Estimates for ideal, clean interfaces

Calculations on the TiO2 (101) [P42/mnm]/CaSb2O6 (10-11) interface with surrogate r²SCAN+rVV10 yield a work of separation of 1.27 J/m2. Calculations on the Cu2GeS3 (010)/Y2O3 (110) interface with surrogate r²SCAN+rVV10 yield a work of separation of 1.48 J/m2. Calculations on Fm-3m SrCl2(110) on Pm-3m SrZrO3(110) with surrogate r²SCAN+rVV10 yield a work of separation of 0.85 J/m2. With surrogate r²SCAN+rVV10, we obtain for the SnO2 (101)/Sb2Te3 (0001) interface a work of separation of 0.44 J/m2. Calculations on the Ru5Si3 (110)/NbIr (110) interface with surrogate r²SCAN+rVV10 yield a work of separation of 5.74 J/m2. Calculations on the A15 W (110)/Rh2O3 (001) interface with surrogate r²SCAN+rVV10 (remark: this method failed a lab check: work of separation) yield a work of separation of 5.36 J/m2. With surrogate r²SCAN+rVV10, we obtain for the TiRu (110)/YSi (001) interface a work of separation of 2.96 J/m2. Calculations on the Cr5B3 (112)/HfSe2 (0001) interface with surrogate r²SCAN+rVV10 (remark: this method failed a lab check: work of separation) yield a work of separation of 1.84 J/m2. With surrogate r²SCAN+rVV10, we obtain for the PdCoO2 (0001)/YAg (110) interface a work of separation of 5.1 J/m2. Calculations on the Ru (0001)/Ti2N (111) interface with surrogate r²SCAN+rVV10 yield a work of separation of 4.8 J/m2. With surrogate r²SCAN+rVV10, we obtain for the Nb2C (100)/SnSe (010) [Cmcm] interface (remark: this method failed a lab check: work of separation) a work of separation of 2.17 J/m2. Calculations on the HfB12 (111)/CoPt (101) interface with surrogate r²SCAN+rVV10 yield a work of separation of 4.95 J/m2.